About these data: all values are estimated by a machine-learned model of the named method and are neither calculated nor measured. Some random noise has been added.

The short answer is that the estimated r2SCAN work of separation for Al(111) on HfO2(101) (tetragonal zirconia structure) with oxygen at a dose of 6.7e14 cm^-2 where the two meet (remark: not checked against measurements) is 1.81 J/m².
Method: estimated r2SCAN; property: work of separation after relaxation; structure: the interface between Os(0001) and B-terminated NbB2(0001) (aluminium diboride type) containing 6.9 chlorine atoms per square nanometre (remark: not checked against measurements); value: 0.08 J/m².
What does estimated r2SCAN+rVV10 give for the relaxed film-substrate work of separation of the TiN(001)/Ti-terminated Ti3AlC2(0001) (312 MAX type) junction incorporating 13.3 chlorine atoms per square nanometre (remark: this method has passed no lab check, and failed one on pairs that react)? about 1.00 J/m².
The table lists the estimated r2SCAN+rVV10 relaxed work of separation (impurity left on the energetically preferred surface) for the Ce(001)/Ta2C(01-12) (anti-CdI2 type) junction incorporating 4.4 atoms/nm² of oxygen (remark: this method has passed no lab check, and failed one on pairs that react) as 3.0 J/m².
Estimated impurity-modified work of separation for Cd(0001)/ZrO2(101) (tetragonal zirconia structure) with 1.2e15 atoms/cm² of boron between film and substrate (remark: not checked against measurements) (estimated r2SCAN): 0.42 J/m².
Density functional theory with estimated r2SCAN+rVV10 puts the film-substrate work of separation (including relaxation, with the impurity remaining on the surface where it is more stable) for CaF2(111) (fluorite type) coated with Ag(001), with chromium at 0.64 monolayer coverage at the boundary (remark: this method failed a lab check: a work of adhesion's change between two substrates) at 0.7 J/m².
For a system consisting of the Zr(0001)/Hf-terminated HfB2(0001) (aluminium diboride type) stack with 13.5 atoms of oxygen per square nanometre between the layers (remark: this method has passed no lab check, and failed one on pairs that react), the estimated r2SCAN+rVV10 work of separation is 2.93 J/m².
Q: What is the estimated r2SCAN+rVV10 relaxed film-substrate work of separation for a layer of Ag(111) on a substrate of MoB(110) (α-MoB type) with 5.4 carbon atoms per square nanometre sandwiched between them (remark: this method has passed no lab check, and failed one on pairs that react)? A: 1.6 J/m².
Question: For a layer of In(101) on a substrate of NiSi(011) (MnP type) with 8.1 atoms of aluminum per square nanometre sandwiched between them (remark: not checked against measurements), what is the relaxed work of separation in estimated r2SCAN? Answer: 1.3 J/m².
We consider the Tl(0001)/Li2SiO3(100) (lithium metasilicate type) boundary decorated with 2.0 magnesium atoms per square nanometre (remark: this method failed a lab check: a work of adhesion's change between two substrates), for which the estimated r2SCAN+rVV10 relaxed interfacial work of separation is about 0.5 J/m².
For the separation energy per unit area (after relaxation, impurity kept on the side that minimizes the energy) of the interface between Mg(0001) and LaB6(111) (calcium hexaboride type) containing boron at 3.4 atoms per nm² (remark: this method has passed no lab check, and failed one on pairs that react), estimated r2SCAN+rVV10 yields 1.61 J/m².
Turning to BaO(001) (rock salt type) coated with Na(110), with 13.1 hydrogen atoms per square nanometre at the boundary (remark: not checked against measurements), the estimated r2SCAN relaxed film-substrate work of separation amounts to 0.9 J/m².
For the relaxed work of adhesion for the Al(001)/Ga2O3(010) (β-gallia structure) boundary decorated with boron at 10.9 atoms per nm² (remark: not checked against measurements), the estimated r2SCAN value is 1.59 J/m².
In the estimated r2SCAN+rVV10 description of Co(0001) on ZrO2(001) (baddeleyite structure) with chlorine at a coverage of 0.20 ML between them (remark: this method failed a lab check: a work of adhesion's change between two substrates), the relaxed adhesion energy (work per area to split the interface, minimized over which surface keeps the impurity) is 0.6 J/m².
Evaluating the film-substrate work of separation (including relaxation, with the impurity remaining on the surface where it is more stable) for an interface holding 1/4 ML of chlorine between NiAl(110) and VC(001) (rock salt type) (remark: not checked against measurements) with estimated r2SCAN gives about 0.1 J/m².
The predicted film-substrate work of separation (including relaxation, with the impurity remaining on the surface where it is more stable) for an overlayer of AgMg(110) on TiSi-terminated Ti5Si3(10-11) (Mn5Si3 type) with phosphorus at a dose of 8.2e14 cm^-2 at the buried interface (remark: this method has passed no lab check, and failed one on pairs that react), using estimated r2SCAN+rVV10, is about 1.5 J/m².
